Estimated by a model fitted to DFT

ML-estimated r²SCAN+rVV10 gives Ba3In2O6 (001) on CaMg2As2 (10-11) a work of separation per unit area of 1.2 J m-2.
ML-estimated r²SCAN+rVV10 gives LaPt2 (110) on YGe3 (010) a work of separation per unit area of 2.9 J m-2.
ML-estimated r²SCAN+rVV10 gives Y3Ge4 (001) on Ca3WO6 (010) (remark: this method failed a lab check: work of separation) a work of separation per unit area of 1.7 J m-2.
ML-estimated r²SCAN+rVV10 predicts that Ca (111) in contact with Ti2N (110) (remark: this method has passed no lab check, and failed one on pairs that react) has an interface separation energy of 1.9 J m-2.
ML-estimated r²SCAN+rVV10 gives P4/nmm LaOBr(001) on I41/a AgTcO4(001) a work of separation per unit area of 0.4 J m-2.
ML-estimated r²SCAN+rVV10 gives TbHg (111) on AlWO4 (20-1) (remark: this method failed a lab check: work of separation) a work of separation per unit area of 2.7 J m-2.
ML-estimated r²SCAN+rVV10 gives Ti5Al2C3 (0001) on Pt (100) a work of separation per unit area of 6.3 J m-2.
ML-estimated r²SCAN+rVV10 predicts that Cs2TeCl6 (100) on Rb2TeCl6 (100) has a work of separation per unit area of 0.2 J m-2.
ML-estimated r²SCAN+rVV10 predicts that Cr3C (011) on PdCu3 (100) has a work of separation per unit area of 4 J m-2.
ML-estimated r²SCAN+rVV10 gives β-Co (100) on MnAs (10-10) a work of separation per unit area of 2.7 J m-2.
ML-estimated r²SCAN+rVV10 gives Fm-3m ZrC(100) on I4/mmm TiAl3(001) a work of separation per unit area of 2.6 J m-2.
ML-estimated r²SCAN+rVV10 gives In (101) on PaIr3 (110) a work of separation per unit area of 3.6 J m-2.
ML-estimated r²SCAN+rVV10 predicts that TaAs (001) on In (101) has a work of separation per unit area of 3 J m-2.
ML-estimated r²SCAN+rVV10 predicts that Er (0001) on PdSi (111) has a work of separation per unit area of 3.5 J m-2.
ML-estimated r²SCAN+rVV10 predicts that P-6m2 MoP(10-10) on C2/m CuNbO3(110) (remark: this method failed a lab check: work of separation) has a work of separation per unit area of 1.2 J m-2.
ML-estimated r²SCAN+rVV10 predicts that MgO2H2 (0001) on BaCl2 (001) has a work of separation per unit area of 0.4 J m-2.
ML-estimated r²SCAN+rVV10 gives R-3m KPrO2(10-14) on Fm-3m Na2O(110) a work of separation per unit area of 0.8 J m-2.
ML-estimated r²SCAN+rVV10 gives TaSe3 (001) on Nb3Al2C (110) a work of separation per unit area of 1.8 J m-2.
ML-estimated r²SCAN+rVV10 predicts that CrSb (0001) on SbI3 (01-12) (remark: this method failed a lab check: work of separation) has a work of separation per unit area of 1.7 J m-2.
ML-estimated r²SCAN+rVV10 predicts that Pm-3m Pd3Sn(111) on P63/mmc Mg(0001) has a work of separation per unit area of 2.3 J m-2.
ML-estimated r²SCAN+rVV10 predicts that TaN (10-10) (P-62m) on YPt3 (111) has a work of separation per unit area of 4.6 J m-2.
ML-estimated r²SCAN+rVV10 predicts that NbO (110) on CuInSe2 (110) (remark: this method failed a lab check: work of separation) has a work of separation per unit area of 2.2 J m-2.
ML-estimated r²SCAN+rVV10 predicts that Cu3Au (111) in contact with GaN (10−10) (remark: this method failed its lab check) has an interface separation energy of 1.8 J m-2.
ML-estimated r²SCAN+rVV10 predicts that Sb2S3 (100) on TlCl (110) has a work of separation per unit area of 0.3 J m-2.
ML-estimated r²SCAN+rVV10 predicts that Fm-3m LuS(100) on C2/m Hf2Te(001) has a work of separation per unit area of 1.2 J m-2.
ML-estimated r²SCAN+rVV10 gives Fm-3m ScB12(110) on Fm-3m HfB12(110) a work of separation per unit area of 6.5 J m-2.
ML-estimated r²SCAN+rVV10 gives Gd2BiO2 (001) on Ir2Si (010) a work of separation per unit area of 3.4 J m-2.
ML-estimated r²SCAN+rVV10 gives NbTe2 (20-1) on Bi4Se3 (0001) a work of separation per unit area of 0.4 J m-2.
ML-estimated r²SCAN+rVV10 gives Al (100) on hexagonal NbN (10-11) a work of separation per unit area of 3.3 J m-2.
ML-estimated r²SCAN+rVV10 predicts that V3B4 (110) on Ni3N (0001) has a work of separation per unit area of 4.6 J m-2.
ML-estimated r²SCAN+rVV10 predicts that RuP2 (010) on KI (100) has a work of separation per unit area of 0.4 J m-2.
ML-estimated r²SCAN+rVV10 predicts that NdPt2 (110) on InGaP2 (100) [zincblende (110)] (remark: this method failed a lab check: work of separation) has a work of separation per unit area of 2.2 J m-2.